Machine-learning estimates, not calculations

* 4H-SiC [P63mc], Pt on the Si sublattice adjacent to Mg at a site normally held by Si: estimated HSE06 energy released by the reaction Mg_Si(0) + Pt_Si(0) → Mg_Si–Pt_Si(0) 0.81 eV